Estimated by a model fitted to DFT

## B20 PdGa (100) with a tetragonal CoPt (001) overlayer
ML-predicted r2SCAN+rVV10 results
work per unit area to separate the interface into two free surfaces: 3.2 J m⁻²

## pyrite-type RuTe2 (100) with a trirutile MgSb2O6 (100) overlayer
ML-predicted r2SCAN+rVV10 results
work per unit area to separate the interface into two free surfaces: 0.7 J m⁻²

## tetragonal Ba2Nb5O9 (001) with a tetragonal BaNb4O6 (100) overlayer
ML-predicted r2SCAN+rVV10 results
work per unit area to separate the interface into two free surfaces: 3.4 J m⁻²

## Cmcm CrB(111) on R-3m RbSmSe2(10-14)
ML-predicted r2SCAN+rVV10 results
remark: this method failed a lab check: work of separation
work per unit area to separate the interface into two free surfaces: 1 J m⁻²

## cubic Ir (110) with a bcc K (110) overlayer
ML-predicted r2SCAN+rVV10 results
work per unit area to separate the interface into two free surfaces: 1.5 J m⁻²

## Fm-3m InTe(100) on Pm-3m TiRe(100)
ML-predicted r2SCAN+rVV10 results
work per unit area to separate the interface into two free surfaces: 2.8 J m⁻²

## bcc Ta (100) with a hexagonal Y5Ge3 (10-10) overlayer
ML-predicted r2SCAN+rVV10 results
work per unit area to separate the interface into two free surfaces: 3.1 J m⁻²

## Pd (001)/NbC (001)
ML-predicted r2SCAN+rVV10 results
remark: this method has passed no lab check, and failed one on pairs that react
reversible work per unit area to separate the interface into two free surfaces: 3.1 J m⁻²

## hexagonal LaSeF (10-12) with a trigonal CaZn2As2 (0001) overlayer
ML-predicted r2SCAN+rVV10 results
work per unit area to separate the interface into two free surfaces: 0.9 J m⁻²

## rhombohedral PdCoO2 (01-12) with a cubic AcH2 (110) overlayer
ML-predicted r2SCAN+rVV10 results
work per unit area to separate the interface into two free surfaces: 2.2 J m⁻²

## P-6m2 WN(0001) on Fd-3m PrMg2(111)
ML-predicted r2SCAN+rVV10 results
work per unit area to separate the interface into two free surfaces: 4.3 J m⁻²

## cubic TaIr3 (100) with a rock-salt ThP (100) overlayer
ML-predicted r2SCAN+rVV10 results
work per unit area to separate the interface into two free surfaces: 3.7 J m⁻²

## monoclinic Ni3Sn4 (001) with a tetragonal Pd4Se (100) overlayer
ML-predicted r2SCAN+rVV10 results
work per unit area to separate the interface into two free surfaces: 3.2 J m⁻²

## rutile RuO2 (101) with a hexagonal Ti2InN (0001) overlayer
ML-predicted r2SCAN+rVV10 results
work per unit area to separate the interface into two free surfaces: 5.9 J m⁻²

## pyrite-type PdSb2 (100) with a cubic ScPd3 (100) overlayer
ML-predicted r2SCAN+rVV10 results
work per unit area to separate the interface into two free surfaces: 2.5 J m⁻²

## tetragonal BiOF (001) with a CsCl-type NdZn (111) overlayer
ML-predicted r2SCAN+rVV10 results
remark: this method failed a lab check: work of separation
work per unit area to separate the interface into two free surfaces: 1.8 J m⁻²

## cubic Na2S (111) with a γ-AgI (111)A overlayer
ML-predicted r2SCAN+rVV10 results
work per unit area to separate the interface into two free surfaces: 0.6 J m⁻²

## Cmcm CrB(111) on P4mm PbTiO3(100)
ML-predicted r2SCAN+rVV10 results
remark: this method failed a lab check: work of separation
work per unit area to separate the interface into two free surfaces: 1.5 J m⁻²

## P4/nmm PaAs2(001) on Pm-3m SrZrO3(110)
ML-predicted r2SCAN+rVV10 results
remark: this method failed a lab check: work of separation
work per unit area to separate the interface into two free surfaces: 1.6 J m⁻²

## Bi (0001)/Sr2TiO4 (001)
ML-predicted r2SCAN+rVV10 results
remark: this method failed a lab check: a work of adhesion's change between two substrates
reversible work per unit area to separate the interface into two free surfaces: 0.4 J m⁻²

## tetragonal Mn2Au (001) with a cubic PdCu3 (110) overlayer
ML-predicted r2SCAN+rVV10 results
work per unit area to separate the interface into two free surfaces: 3.1 J m⁻²

## Y(0001) on NbB(010) (CrB structure)
ML-predicted r2SCAN+rVV10 results
remark: this method has passed no lab check, and failed one on pairs that react
reversible work per unit area to separate the interface into two free surfaces: 3.4 J m⁻²

## trigonal Mg4Ta2O9 (0001) with a hexagonal Sr (0001) overlayer
ML-predicted r2SCAN+rVV10 results
remark: this method failed a lab check: work of separation
work per unit area to separate the interface into two free surfaces: 0.9 J m⁻²

## cubic Mo3Si (110) with a tetragonal TiAlN2 (110) [rock salt (100)] overlayer
ML-predicted r2SCAN+rVV10 results
work per unit area to separate the interface into two free surfaces: 2.7 J m⁻²

## monoclinic HfS3 (001) with a tetragonal Y2BiO2 (101) overlayer
ML-predicted r2SCAN+rVV10 results
remark: this method failed a lab check: work of separation
work per unit area to separate the interface into two free surfaces: 0.9 J m⁻²

## orthorhombic MgGeN2 (010) with a hexagonal Hf5Al3N (10-10) overlayer
ML-predicted r2SCAN+rVV10 results
remark: this method failed a lab check: work of separation
work per unit area to separate the interface into two free surfaces: 2.2 J m⁻²

## I41/amd YSi2(001) on Ibam Ti6Ge5(010)
ML-predicted r2SCAN+rVV10 results
work per unit area to separate the interface into two free surfaces: 2.7 J m⁻²

## R-3 Pd20Te7(11-20) on R-3 ZnPtF6(01-12)
ML-predicted r2SCAN+rVV10 results
remark: this method failed a lab check: work of separation
work per unit area to separate the interface into two free surfaces: 0.8 J m⁻²

## hexagonal TiSe (10-10) with a tetragonal Ti5Si4 (001) overlayer
ML-predicted r2SCAN+rVV10 results
work per unit area to separate the interface into two free surfaces: 2.4 J m⁻²

## WC-type MoP (0001) with a L12 VIr3 (100) overlayer
ML-predicted r2SCAN+rVV10 results
work per unit area to separate the interface into two free surfaces: 6.6 J m⁻²

## Pm-3m SrTiO3(110) on P21/c Ca3WO6(001)
ML-predicted r2SCAN+rVV10 results
work per unit area to separate the interface into two free surfaces: 1.6 J m⁻²

## I4/mcm Mo5Ge3(101) on P3121 GeO2(10-10)
ML-predicted r2SCAN+rVV10 results
remark: this method failed a lab check: work of separation
work per unit area to separate the interface into two free surfaces: 3.2 J m⁻²